amorphous Si19.5Al18O55.6N6.9 by an ML model of a learned potential → dens. 2.60 g/cm3